Estimates for ideal, clean interfaces

{"formula": "hexagonal CrSb (10-10) on top of cubic TiC (100)", "xc": "ML-r2SCAN+rVV10", "ideal work of separation (W_sep) [J m-2]": 1.85}
{"formula": "tetragonal Sn (110) on top of orthorhombic NiGe (101)", "xc": "ML-r2SCAN+rVV10", "ideal work of separation (W_sep) [J m-2]": 2.02}
{"formula": "Na (110)/ZrSi (111)", "xc": "ML-r2SCAN+rVV10", "remark": "this method has passed no lab check, and failed one on pairs that react", "separation work [J m-2]": 1.09}
{"formula": "monoclinic MoO2 (100) on top of fcc Rh (111)", "xc": "ML-r2SCAN+rVV10", "ideal work of separation (W_sep) [J m-2]": 2.36}
{"formula": "orthorhombic PtGe2 (110) on top of cubic BaF2 (110)", "xc": "ML-r2SCAN+rVV10", "remark": "this method failed a lab check: work of separation", "ideal work of separation (W_sep) [J m-2]": 0.42}
{"formula": "tetragonal WB (112) on top of cubic YSe (100)", "xc": "ML-r2SCAN+rVV10", "ideal work of separation (W_sep) [J m-2]": 2.09}
{"formula": "trirutile MgTa2O6 (100) on top of B1 NaI (100)", "xc": "ML-r2SCAN+rVV10", "ideal work of separation (W_sep) [J m-2]": 0.5}
{"formula": "pyrite-type PdSb2 (110) on top of tetragonal MgF2 (110)", "xc": "ML-r2SCAN+rVV10", "remark": "this method failed a lab check: work of separation", "ideal work of separation (W_sep) [J m-2]": 0.53}